Rough figures, taken from calculations and perturbed at random

Task: estimate the approximate HSE06 result for a nearest-neighbor pair of a Cl_C substitution and substitutional B on the C sublattice in 4H-SiC.
Answer: thermodynamic charge transition level (+1/0) from the valence band 2.62 eV

Task: estimate the approximate HSE06 result for the nearest-neighbour pair of the Ta-on-Hf substitution and the Sc_Hf substitutional defect in o-HfO2 (Pca21).
Answer: energy released by the reaction Sc_Hf(-1) + Ta_Hf(0) → Sc_Hf–Ta_Hf(-1) 0.18 eV

Task: estimate the approximate HSE06 result for C on O's site next to Zr on Al's site in alpha-Al2O3.
Answer: +2/+1 level relative to the VBM 2.26 eV

Task: estimate the approximate HSE06 result for La at a site normally held by Hf in the first coordination shell of a vacancy on the O sublattice in HfZrO4 (Pc) (an ordered alloy).
Answer: binding energy for E_F pinned at the conduction band's bottom 0.39 eV